Machine-learning estimates, not calculations

When tetragonal HfH₂ (101) on tetragonal LuPO₄ (110) is calculated with ML-predicted r²SCAN+rVV10 (remark: this method failed a lab check: work of separation), the work of separation W_sep is 1.09 J m⁻². When CrB-type NiB (010) on TaN (10-10) [P-6m2] is calculated with ML-predicted r²SCAN+rVV10, the work of separation W_sep is 2.42 J m⁻². We ran ML-predicted r²SCAN+rVV10 on B20 PdGa (110) on fcc Rh (110) and found that its work of separation W_sep is 4.79 J m⁻². We ran ML-predicted r²SCAN+rVV10 on a Ce (111)/Sc₂O₃ (110) stack (remark: this method failed a lab check: a work of adhesion's change between two substrates) and found that its work of separation W_sep is 1.58 J m⁻². We ran ML-predicted r²SCAN+rVV10 on fcc Pd (111) on tetragonal NbP (001) and found that its work of separation W_sep is 4.98 J m⁻². When tetragonal Ni₂B (211) on orthorhombic YSi (001) is calculated with ML-predicted r²SCAN+rVV10, the work of separation W_sep is 3.05 J m⁻². When B2 TiTc (100) on cubic CoSi (111) is calculated with ML-predicted r²SCAN+rVV10, the work of separation W_sep is 4.78 J m⁻². We ran ML-predicted r²SCAN+rVV10 on orthorhombic Ir₃Si₄ (100) on rhombohedral LaCuO₃ (01-12) and found that its work of separation W_sep is 5.12 J m⁻². We ran ML-predicted r²SCAN+rVV10 on I4/mmm WSi2(001) on P213 CoSi(110) and found that its work of separation W_sep is 3.06 J m⁻². When trigonal CaI₂ (0001) on cubic ZnSe (111)B is calculated with ML-predicted r²SCAN+rVV10, the work of separation W_sep is 0.22 J m⁻². We ran ML-predicted r²SCAN+rVV10 on fcc Ag (100) on tetragonal TmOI (001) (remark: this method failed a lab check: work of separation) and found that its work of separation W_sep is 0.56 J m⁻². We ran ML-predicted r²SCAN+rVV10 on Fd-3m YRh2(100) on Fd-3m LuRh2(100) and found that its work of separation W_sep is 4.69 J m⁻². When α-Pt₂Si (112) on perovskite LaLuO₃ (100) is calculated with ML-predicted r²SCAN+rVV10 (remark: this method failed a lab check: work of separation), the work of separation W_sep is 1.69 J m⁻². We ran ML-predicted r²SCAN+rVV10 on anti-ThCr2Si2-type La₂BiO₂ (103) on hexagonal PbI₂ (0001) [4H polytype] (remark: this method failed a lab check: work of separation) and found that its work of separation W_sep is 0.5 J m⁻². When cubic SrS (100) on cubic SiC₂N₄ (100) is calculated with ML-predicted r²SCAN+rVV10, the work of separation W_sep is 0.7 J m⁻². When rock-salt PaAs (100) on orthorhombic BaPd (010) is calculated with ML-predicted r²SCAN+rVV10, the work of separation W_sep is 0.81 J m⁻². When orthorhombic PtSi (011) on hexagonal LaZn₅ (10-10) is calculated with ML-predicted r²SCAN+rVV10, the work of separation W_sep is 2.85 J m⁻². When Fm-3m PaN(100) on R-3m PdCoO2(01-15) is calculated with ML-predicted r²SCAN+rVV10, the work of separation W_sep is 4.1 J m⁻². We ran ML-predicted r²SCAN+rVV10 on cubic HfRu (110) on bcc Ta (110) and found that its work of separation W_sep is 5.46 J m⁻². When Pm-3m Ni3Si(110) on Fd-3m Ti2C(110) is calculated with ML-predicted r²SCAN+rVV10, the work of separation W_sep is 5.23 J m⁻². We ran ML-predicted r²SCAN+rVV10 on Fm-3m Rh(111) on Pnma IrSi(011) and found that its work of separation W_sep is 3.99 J m⁻². We ran ML-predicted r²SCAN+rVV10 on Fm-3m Au(110) on P2/c ZnWO4(010) (remark: this method failed a lab check: work of separation) and found that its work of separation W_sep is 0.68 J m⁻². We ran ML-predicted r²SCAN+rVV10 on tetragonal Ti₂N (110) on trigonal MgBe₂N₂ (10-11) (remark: this method failed a lab check: work of separation) and found that its work of separation W_sep is 1.23 J m⁻². When tetragonal SrGa₄ (103) on orthorhombic Y₄C₅ (110) is calculated with ML-predicted r²SCAN+rVV10, the work of separation W_sep is 1.47 J m⁻². We ran ML-predicted r²SCAN+rVV10 on orthorhombic SrRuO₃ (010) on orthorhombic CoB (210) and found that its work of separation W_sep is 2.54 J m⁻². We ran ML-predicted r²SCAN+rVV10 on Pm-3m CuAu3(100) on Pm-3m CoGa(110) and found that its work of separation W_sep is 2.91 J m⁻². When orthorhombic Zr₃AlN (021) on B₂₇-TiB (001) is calculated with ML-predicted r²SCAN+rVV10, the work of separation W_sep is 4.51 J m⁻². When I-4 Ti3Ge(110) on Im-3m Li(110) is calculated with ML-predicted r²SCAN+rVV10, the work of separation W_sep is 1.67 J m⁻². When Pm-3m NiAl(111) on I4/mcm BaTe2(112) is calculated with ML-predicted r²SCAN+rVV10 (remark: this method failed a lab check: work of separation), the work of separation W_sep is 1.39 J m⁻². We ran ML-predicted r²SCAN+rVV10 on Pnma Pd3B(010) on R-3m B6O(0001) (remark: this method failed a lab check: work of separation) and found that its work of separation W_sep is 3.2 J m⁻². We ran ML-predicted r²SCAN+rVV10 on orthorhombic Y₄C₅ (100) on trigonal InSiTe₃ (0001) (remark: this method failed a lab check: work of separation) and found that its work of separation W_sep is 1.16 J m⁻². We ran ML-predicted r²SCAN+rVV10 on hexagonal Nb₂GaC (0001) on cubic ZnSe (111)A (remark: this method failed a lab check: work of separation) and found that its work of separation W_sep is 2.27 J m⁻².